Approximate values from a learned model for real and hypothetical materials:

Q: What does ML-DFT (r2SCAN) give for Ni$_{7}$AuAs$_{2}$ [I4/mmm]?
A: The incompressibility is 179 GPa.

Q: What does ML-r2SCAN+rVV10 with HSE06 band edges give for the hexagonal Ti$_{2}$AlC(0001)/tetragonal Sr$_{3}$Ti$_{2}$O$_{7}$(001) interface (remark: this method failed a lab check)?
A: The Schottky barrier height for electrons is -0.06 eV.

Q: What does ML-DFT (r2SCAN) give for the Co$_{3}$Ti–amorphous SiO$_{2}$ interface (remark: a learned potential made the glass; this method failed a lab check)?
A: The gate electrode EWF is 4.09 eV.

Q: What does ML-r2SCAN+rVV10 give for hexagonal Tb(0001) on a cubic Y$_{3}$Al$_{5}$O$_{12}$(110) substrate (remark: this method failed a lab check)?
A: The work of separation is 2.47 J m⁻².

Q: What does ML-DFT (r2SCAN) give for Ba$_{8}$Bi$_{15}$VO$_{48}$ [P312]?
A: The predicted band gap is 1.71 eV.

Q: What does ML-r2SCAN+D3 give for amorphous Ge$_{33}$As$_{14}$Sb$_{6}$Te$_{19}$Se$_{28}$ (remark: a learned potential made the glass)?
A: The formation energy is -0.02 eV per atom.

Task: estimate the ML-r2SCAN+rVV10 with HSE06 band edges result for I4/mmm Ba4Sb2O(001) on Fm-3m YN(100).
Answer: valence band offset E$_{v}$(Ba$_{4}$Sb$_{2}$O) − E$_{v}$(YN) 0.57 eV

Task: estimate the ML-r2SCAN+U and HSE06 result for FeSc(AsO$_{4}$)$_{2}$ [I$\bar{4}$m2].
Answer: optical dielectric constant 4.17

Task: estimate the ML-r2SCAN+rVV10 with HSE06 band edges result for a V(110) coating on Sr-terminated SrZrO$_{3}$(101).
Answer: Schottky barrier height for electrons 0.79 eV

Q: What does ML-r2SCAN+rVV10 give for Ba$_{4}$CN$_{2}$ [I$\bar{4}$2d]?
A: The ħω_p is 1.36 eV.

Task: estimate the ML-DFT (r2SCAN) result for the amorphous SiO$_{2}$/HfO$_{2}$ interface modified by an oxide layer of 75 at.% Ga and 25 at.% La on a cation basis (remark: a learned potential made the glass; this method failed a lab check; the HfO2 is largely crystalline).
Answer: Vth change -0.153 V

Task: estimate the ML-r2SCAN with hybrid band edges result for an amorphous P$_{0.9}$Y$_{0.1}$O$_{2.4}$/Si stack (remark: a learned potential made the glass; this method failed a lab check).
Answer: conduction band offset E$_{c}$(P$_{0.9}$Y$_{0.1}$O$_{2.4}$) − E$_{c}$(Si) 4.00 eV

Task: estimate the ML-RPBE result for a (10$\bar{1}$2) slab of ErAgGe [P6$_{3}$mc].
Answer: E$_{ads}$ of OH (RPBE) -1.96 eV

Q: What does ML-r2SCAN+rVV10 with HSE06 band edges give for the hexagonal Ti(0001)/monoclinic In$_{2}$Ge$_{2}$O$_{7}$(110) interface (remark: this method failed a lab check)?
A: The Schottky barrier height for electrons is -0.27 eV.

Task: estimate the ML-DFT (r2SCAN) result for La$_{4}$Mn$_{2}$As$_{6}$Ir$_{7}$Ru [P4/mmm].
Answer: resistivity ρ at 300 K 100 μΩ·cm

Task: estimate the ML-r2SCAN+rVV10 result for NaScH$_{2}$Cl$_{8}$ [P$\bar{4}$].
Answer: formation energy per atom -1.40 eV per atom